ML-r2SCAN+rVV10 predicts that niobium sulfide (Nb<sub>3</sub>S) in P4/nmm has a volume of 17.3 Å^3/atom.

ML-DFT-r2SCAN predicts that scandium sulfide (Sc<sub>2</sub>S<sub>3</sub>) in Pnma has a volume of 19.1 Å^3/atom.

ML-r2SCAN+rVV10 gives Sc<sub>5</sub>Sb<sub>4</sub>Se in Cc a volume of 24.3 Å^3/atom.

ML-DFT-r2SCAN predicts that Cs6Ba2ThGa16Si2 in P-6 has a volume of 30.1 Å^3/atom.